{"formula": "Si0.88La0.12O1.534N0.271 glass", "xc": "ML-DFT-r2SCAN", "remark": "a learned potential made the glass", "estimated band gap Eg including band-tail states [eV]": 3.64}
{"formula": "29.9Al2O3–54SiO2–16.1Sc2O3 glass (mol%)", "xc": "an ML model of a learned potential", "volumetric mass density [g/cm³]": 2.78}
{"formula": "MnTi(PO4)2", "sg": "P21/m", "xc": "ML-r²SCAN+U", "estimated energy band gap [eV]": 1.66}
{"formula": "Ge40As17Se24Te19 glass", "xc": "ML-DFT-r2SCAN", "remark": "a learned potential made the glass", "static dielectric constant": 20.2}
{"formula": "NaZnAl2As3", "sg": "Ama2", "xc": "ML-DFT-r2SCAN", "shear elastic modulus [GPa]": 28.6}
{"formula": "rock salt-structured KCl (110) with a Tl (0001) overlayer", "xc": "ML-r²SCAN+rVV10 with HSE06 band edges", "electron barrier height [eV]": 2.48}
{"formula": "SrGaS3", "sg": "Cmmm", "xc": "ML-DFT-r2SCAN", "estimated energy band gap [eV]": 1.16}
{"formula": "crystalline WZrN2 on amorphous HfSiO4 with 4.5 O/nm² between them", "xc": "ML-DFT-r2SCAN", "remark": "a learned potential made the glass", "work per unit area to separate the interface without relaxation [J/m^2]": 3.09}
{"formula": "VFe3Sb2Te7PO7", "sg": "P21", "xc": "ML-DFT-HSE06", "high-frequency dielectric constant": 8.6}
{"formula": "Ir(111) on MgF2(110) (rutile structure)", "xc": "ML-r²SCAN+rVV10", "remark": "this method failed a lab check", "ideal work of separation [J/m^2]": 0.57}
{"formula": "Ti6NiSi2", "sg": "P-62m", "xc": "ML-DFT-r2SCAN", "ΔHf [eV/atom]": -0.56}
{"formula": "Si45H40N15 glass (1.830 g/cm3)", "xc": "ML-r²SCAN+rVV10", "remark": "a learned potential made the glass", "Young's modulus of elasticity [GPa]": 52.5}
{"formula": "La2TiGeTe6", "sg": "C2/m", "xc": "ML-r²SCAN+rVV10", "ΔHf [eV/atom]": -1.12}
{"formula": "TiS2/1L-TiS3 contact", "xc": "ML-r²SCAN+rVV10", "energy per unit area to separate the interface into unrelaxed slabs [J/m^2]": 0.28}
{"formula": "GaSnRuSeN", "sg": "P-1", "xc": "ML-DFT-r2SCAN", "remark": "without LO-TO splitting", "highest optical phonon frequency at Γ [1/cm]": 757}
{"formula": "La5Ag2Te", "sg": "I4/mcm", "xc": "ML-DFT-r2SCAN", "plasma energy [eV]": 2.01}